amorphous Y0.5Tm0.5O0.91N0.39 on InGaAs2 was studied in ML-r2SCAN with hybrid band edges (remark: a learned potential made the glass; this method failed a lab check; 4f levels left out), where its electron injection barrier equals 2.03 eV. Within ML-r2SCAN meta-GGA, Au16Ir3Co3Mn6La24 (#136) is found to have a G of 21.6 GPa.